Estimates from a network trained on simulations for possibly hypothetical materials (not simulated directly)

Calculations on the TlAg2Te6S3(110) surface (No. 15) with ML-r2SCAN+D4 yield an E_surf of 0.24 J/m².
With ML-r2SCAN meta-GGA, we obtain for the (101) surface of C12H20N6O2 (P-1) an E_surf of 0.10 J/m².
With ML-r2SCAN meta-GGA, we obtain for the Sc6N5As2(0001) surface (No. 166) an E_surf of 0.41 J/m².
With ML-r2SCAN meta-GGA, we obtain for the (10-11) surface of Mg4Ta2SeO12 (R-3) an E_surf of 1.25 J/m².